Predictions of a model fitted to DFT for real and hypothetical materials (not first-principles results).

Calculations on YScN₂ (P4/mmm, No. 123) with ML-HSE06 hybrid DFT yield an electronic polarizability αe of 9 Å³ per formula unit.
With ML-r2SCAN meta-GGA, we obtain for the neutral titanium vacancy in TiGe (Pnma, No. 62) a vacancy-induced change in total magnetic moment of 0.01 μ_B.